In place of calculations or measurements, all entries below give a machine-learned model's estimate of what the named method would yield. Some random noise has been added.

ML-estimated r2SCAN predicts the dopant segregation energy (positive if the dopant prefers the semiconductor interior to every interface site) for an interstitial Na atom located at the SiGe (110)/ZrGe boundary (remark: an idealized interface) to be -0.73 eV.
At the ML-estimated r2SCAN level, the bulk-to-interface transfer energy (dopant energy at the best interface site minus that in the semiconductor) for an extra Zr atom between lattice sites at an interface site in the Y₅Ge₃ (Mn5Si3 type)/Si (100) stack (remark: an idealized interface) is -0.8 eV.
For the best-site segregation energy for an interface between PtZn and Si (100) containing substitutional As on the Si site (remark: an idealized interface), the ML-estimated r2SCAN value is about -0.7 eV.
With the ML-estimated r2SCAN functional, the bulk-to-interface segregation energy for Se on the Si sublattice at the interface that Si (100) forms with Cu (fcc) (remark: an idealized interface) works out to -1.6 eV.
We consider the Li interstitial located at the Ge (100)/SiO₂ boundary (remark: an idealized interface; a learned potential made the glass), for which the ML-estimated r2SCAN interfacial dopant segregation energy is -2.7 eV.
